Estimated by a model fitted to DFT

1. YGe(001)/NiS(11-20): ML-predicted r²SCAN+rVV10 work of separation 2.3 J/m²
2. Pd₃S(001)/LiF(100): ML-predicted r²SCAN+rVV10 (remark: this method failed a lab check: work of separation) work of separation 0.4 J/m²
3. TaO₂(100)/monoclinic HfZrO₄(10-2) [ferroelectric hafnia (210)]: ML-predicted r²SCAN+rVV10 (remark: this method failed a lab check: work of separation) work of separation 2.1 J/m²
4. Pm-3m NdCd(110) on Immm Rb2PtS2(001): ML-predicted r²SCAN+rVV10 (remark: this method failed a lab check: work of separation) work of separation 0.5 J/m²
5. AgAuF₄(100)/BaO(100): ML-predicted r²SCAN+rVV10 work of separation 0.9 J/m²
6. orthorhombic BaTiO₃(010)/Sb₂S₃(100): ML-predicted r²SCAN+rVV10 work of separation 0.6 J/m²
7. Mg₃Nb₆O₁₁(11-20)/InP(110): ML-predicted r²SCAN+rVV10 work of separation 1.5 J/m²
8. NiSi₂(111)/SnS(100): ML-predicted r²SCAN+rVV10 (remark: this method failed a lab check: work of separation) work of separation 0.7 J/m²